Surrogate-model predictions

β-Ga2O3 (#12), (Cu_{i}–Be_{i}) defect complex / ML-estimated hybrid DFT (HSE06) / binding energy (positive if they attract) (Be_i(0) + Cu_i(+1) → Be_i–Cu_i(+1)) 1.26 eV